Crystal & Symmetry & System & Functional & Remark & Result \\
\hline
Cu2F8Ge & C2/m & - & ML-r2SCAN and HSE06 & - & static permittivity 6.17 \\
CuInSe4Sn & I-4 & vacant Cu site (VCu) & ML-r2SCAN+rVV10 with HSE06 band edges & further charges may be stable & transition level above valence band (0/-1) 0.02 eV \\
GeLiO6Pu & P-1 & - & ML-r²SCAN & - & hole mass 5.7 m_e \\
I-42d AgAlSe2(101) on Cmc21 HfGeTe4(010) & - & - & ML-r2SCAN+rVV10 & this method failed a lab check & work of separation 0.26 J/m² \\
single-layer ZrS3/Mo(111) & - & - & ML-r2SCAN+rVV10 with HSE06 band edges & this method failed a lab check & electron barrier 0.03 eV \\
NaSbO3/SrHfO3 on a (001) NaSbO3 substrate & - & - & an ML model of a dielectric-dependent hybrid + spin-orbit coupling & this method failed a lab check & hole barrier from the first layer into the second -0.68 eV \\
CuAu(101) coating on Y2O3(110) & - & - & ML-r2SCAN+rVV10 with HSE06 band edges & - & electron barrier 2.77 eV \\
Ag3Na3O8SeSi & I41/amd & evaluated at temperature T = 300 K & ML-r²SCAN & - & isotopically pure lattice thermal conductivity 1.36 W/(m K) \\